Values estimated by a neural network for real and hypothetical materials (not first-principles results):

ML-HSE06, on the structure from r²SCAN+rVV10 predicts that LN (Pna2_1, No. 33) has an ε_∞ (HSE06) of 4.64. ML-HSE predicts that Rb2YLuCl8 (Pbcn) has an electronic part of the relative permittivity (ε_el) of 2.63. ML-r²SCAN gives NbS5P (Pnma, No. 62) an ε_elec from r2SCAN of 5.79. ML-r²SCAN predicts that Lu2S3 (C2/m) has an ε_elec from r2SCAN of 5.84. ML-HSE gives AlSc5MgSe4O6 (P-1, No. 2) an electronic part of the relative permittivity (ε_el) of 5.52. ML-HSE gives CoSrSbO5 (C2/c, No. 15) an electronic part of the relative permittivity (ε_el) of 4.04. ML-HSE predicts that Al2Si2O7 (Fdd2, No. 43) has an electronic part of the relative permittivity (ε_el) of 2.63. ML-r²SCAN gives Ca2Al4Si5O18 (Cccm) an electronic part of the relative permittivity (ε_el) of 2.40. ML-r²SCAN predicts that sodium bismuthate(V) (Pnna, No. 52) has an ε_elec from r2SCAN of 4.68. ML-HSE predicts that Rb2HgBr4 (P21/m) has an electronic part of the relative permittivity (ε_el) of 3.03. ML-r²SCAN predicts that GaZnCd2Si2As5S (P1, No. 1) has an ε_elec from r2SCAN of 9.8. ML-r²SCAN predicts that Y2HfZr3V2O16 (P-1) has an electronic part of the relative permittivity (ε_el) of 4.63. ML-r²SCAN and r²SCAN+rVV10 predicts that Cd2Si2SbAs3 (P2221) has an electronic part of the relative permittivity (ε_el) of 12.1. ML-r²SCAN and r²SCAN+rVV10 predicts that MgBr2·6H2O (C2/m) has an electronic part of the relative permittivity (ε_el) of 2.51. ML-PBEsol+U predicts that Fe2AlVO6 (Pna21) has an electronic part of the relative permittivity (ε_el) of 6.34. ML-r²SCAN predicts that IrDyCa3O6 (R-3c, No. 167) has an electronic part of the relative permittivity (ε_el) of 4.58. ML-r²SCAN+U and HSE06 predicts that RbVF3 (P1) has an electronic part of the relative permittivity (ε_el) of 2.29. ML-HSE predicts that V3Mn5O12F (P-1, No. 2) has an electronic part of the relative permittivity (ε_el) of 4.14. ML-PBE0 predicts that Hf3Ca2O8 (C2/m, No. 12) has an electronic part of the relative permittivity (ε_el) of 3.37. ML-HSE gives YCa2SbO6 (R3, No. 146) an electronic part of the relative permittivity (ε_el) of 3.48. ML-r²SCAN predicts that NbZnAgO4 (I-4, No. 82) has an electronic part of the relative permittivity (ε_el) of 3.58. ML-r²SCAN predicts that Ga4Bi2Ba6O15 (Cc, No. 9) has an electronic part of the relative permittivity (ε_el) of 3.88. ML-HSE predicts that WScO4 (C2/m, No. 12) has an electronic part of the relative permittivity (ε_el) of 5.24. ML-r²SCAN predicts that Sr4Al2Si2O11 (C2) has an ε_elec from r2SCAN of 3.20.